CaTiN2 (Pna21), N-on-Ti antisite (N_Ti)
functional: ML-r²SCAN with HSE06 band edges
remark: further charges may be stable
transition level above valence band (0/-1): 2.1 eV

GaSe2 (P1), F atom occupying a Se lattice site (F_Se)
functional: ML-DFT-HSE06
remark: further charges may be stable
transition level above valence band (0/-1): 0.8 eV

Rb2Se3 (Pnma), N atom occupying a Se lattice site (N_Se)
functional: ML-r²SCAN+rVV10 with HSE06 band edges
remark: further charges may be stable
transition level above valence band (0/-1): 1.6 eV

Ga2TeS2 (I41md), F atom occupying a S lattice site (F_S)
functional: ML-r²SCAN+rVV10 with HSE06 band edges
remark: further charges may be stable
transition level above valence band (0/-1): 1.7 eV